Predictions of a model fitted to DFT for real and hypothetical materials (not calculations).

When amorphous Si41Sr31Zr28 oxide is calculated with ML-r²SCAN with HSE06's shift (remark: a learned potential made the glass; this method failed a lab check), the predicted E$_{Tauc}$ is 5.68 eV. When non-crystalline TaMgAlO$_x$ (Ta:Mg:Al = 75:20:5) is calculated with ML-r²SCAN with HSE06's shift (remark: a learned potential made the glass; this method failed a lab check), the predicted E$_{Tauc}$ is 4.77 eV. When amorphous Si54P27Se19 is calculated with ML-r²SCAN with HSE06's shift (remark: a learned potential made the glass; this method failed a lab check), the predicted E$_{Tauc}$ is 1.47 eV. When non-crystalline Ge–Si–As–Te (11 at.% Ge, 8 at.% Si, 39 at.% As and 42 at.% Te) is calculated with ML-r²SCAN with HSE06's shift (remark: a learned potential made the glass; this method failed a lab check), the predicted E$_{Tauc}$ is 0.76 eV. We ran ML-r²SCAN with HSE06's shift on non-crystalline Sb–Te–Se (29 at.% Sb, 17 at.% Te and 54 at.% Se) (remark: a learned potential made the glass; this method failed a lab check) and found that its predicted E$_{Tauc}$ is 0.97 eV. When non-crystalline Y-Si-Hf-O-N (cation ratio Y:Si:Hf = 40:36:24, N/(N+O) = 0.18) is calculated with ML-r²SCAN with HSE06's shift (remark: a learned potential made the glass; this method failed a lab check), the predicted E$_{Tauc}$ is 4.57 eV. When non-crystalline Ge–Se–S (24 at.% Ge, 62 at.% Se and 14 at.% S) is calculated with ML-r²SCAN with HSE06's shift (remark: a learned potential made the glass; this method failed a lab check), the predicted E$_{Tauc}$ is 1.84 eV. We ran ML-r²SCAN with HSE06's shift on non-crystalline Hf-Y-Si-O-N (cation ratio Hf:Y:Si = 73:21:6, N/(N+O) = 0.42) (remark: a learned potential made the glass; this method failed a lab check) and found that its predicted E$_{Tauc}$ is 3.47 eV. We ran ML-r²SCAN with HSE06's shift on non-crystalline As–Te–Se (51 at.% As, 34 at.% Te and 15 at.% Se) (remark: a learned potential made the glass; this method failed a lab check) and found that its predicted E$_{Tauc}$ is 0.84 eV. When non-crystalline MgAlO$_x$ (Mg:Al = 69:31) is calculated with ML-r²SCAN with HSE06's shift (remark: a learned potential made the glass; this method failed a lab check), the predicted E$_{Tauc}$ is 4.51 eV. When non-crystalline HfNbTaO$_x$ (Hf:Nb:Ta = 47:40:13) is calculated with ML-r²SCAN with HSE06's shift (remark: a learned potential made the glass; this method failed a lab check), the predicted E$_{Tauc}$ is 4.35 eV. When non-crystalline Si-Zr-O-N (cation ratio Si:Zr = 94:6, N/(N+O) = 0.05) is calculated with ML-r²SCAN with HSE06's shift (remark: a learned potential made the glass; this method failed a lab check), the predicted E$_{Tauc}$ is 5.77 eV. We ran ML-r²SCAN with HSE06's shift on non-crystalline LaTiTaGeO$_x$ (La:Ti:Ta:Ge = 41:24:22:13) (remark: a learned potential made the glass; this method failed a lab check) and found that its predicted E$_{Tauc}$ is 4.65 eV. When non-crystalline Ge–Te–Se (40 at.% Ge, 29 at.% Te and 31 at.% Se) is calculated with ML-r²SCAN with HSE06's shift (remark: a learned potential made the glass; this method failed a lab check), the predicted E$_{Tauc}$ is 0.72 eV. We ran ML-r²SCAN with HSE06's shift on non-crystalline GaGeTe (atomic ratio Ga:Ge:Te = 10:10:80) (remark: a learned potential made the glass; this method failed a lab check) and found that its predicted E$_{Tauc}$ is 0.62 eV. We ran ML-r²SCAN with HSE06's shift on non-crystalline TaScTiZrO$_x$ (Ta:Sc:Ti:Zr = 43:25:20:12) (remark: a learned potential made the glass; this method failed a lab check) and found that its predicted E$_{Tauc}$ is 4.45 eV.